iodine in tungsten at 900 K; ML-DFT-r2SCAN; free energy of grain boundary segregation -2.32 eV
TeMn2O4 (P42/mbc), (110) surface; ML-DFT-r2SCAN; γ_surf 0.43 J m-2
Pd₉AuAl₂ (P4/mmm); ML-DFT-r2SCAN; formation enthalpy -0.42 eV per atom
CaCdCl₄ (P2/m); ML-r2SCAN+rVV10; direction-averaged phonon thermal conductivity of the isotopically pure crystal at 300 K from the Boltzmann transport equation with r2SCAN 2.12 W m-1 K-1
(11-3)-oriented Ca₂Fe₂Ge₂N surface (C2/m); ML-DFT-r2SCAN; γ_surf 1.10 J m-2
AgCuSiTe₃ (Cc); ML-DFT-r2SCAN; static dielectric constant κ 14.6
GaO₁.₂₉N₀.₁₄–GaN interface; ML-r2SCAN with hybrid band edges (remark: a learned potential made the glass; this method failed a lab check); conduction band discontinuity ΔE_c (positive if higher in Ga₁O₁.₂₉N₀.₁₄) 0.27 eV
C₂H₇CuNS₆P₂ (P-1); ML-r2SCAN+rVV10; hole effective mass 8.0 m0
K2PaBr6 (P21/c); ML-DFT-r2SCAN; optical dielectric constant 3.04
Pd₂ZrMo (Fm-3m); ML-DFT-r2SCAN (remark: without LO-TO splitting); highest phonon wavenumber at q = 0 (without LO–TO splitting) 183 cm-1
LuSi/ZnS(001); ML-DFT-r2SCAN; interfacial energy per unit area (γ_int) -0.98 J m-2
Sc6ZnGaRu8 (C2); ML-DFT-r2SCAN; plasma frequency 4.43 eV
film of orthorhombic Hf₃AlN(001) on trigonal ZrS₂(0001); ML-r2SCAN+rVV10 with HSE06 band edges (remark: this method failed a lab check); electron barrier height 0.21 eV
Co(0001) bonded to BaO-terminated BaTiO₃(001); ML-r2SCAN+rVV10 with HSE06 band edges; electron barrier height 1.38 eV
GeBi (Cmcm), (010) surface; ML-DFT-r2SCAN; γ_surf 0.20 J m-2
LuHfVPd₆ (Pbam); ML-DFT-HSE06; estimated VBM–CBM gap 0.00 eV